{"formula": "Sc₅B₄N₃", "sg": "P3̄m1", "case": "Sc/B site exchange, charge: 0", "xc": "ML-DFT-r2SCAN", "energy to exchange two nearby atoms [eV]": 7.26}
{"formula": "CaLaYZnS₅", "sg": "P1̄", "case": "Ca/Y site exchange, charge: 0", "xc": "ML-DFT-r2SCAN", "energy to exchange two nearby atoms [eV]": 0.39}
{"formula": "lithium tungsten nitride (Li₃W₂N₅)", "sg": "I4₁", "case": "Li/W site exchange, charge: 0", "xc": "ML-DFT-r2SCAN", "energy to exchange two nearby atoms [eV]": 3.51}
{"formula": "K₅Rb₃Li₆HfSc₂S₁₂", "sg": "P4mm", "case": "Li/Rb site exchange, charge: 0", "xc": "ML-r²SCAN+rVV10", "energy to exchange two nearby atoms [eV]": 1.23}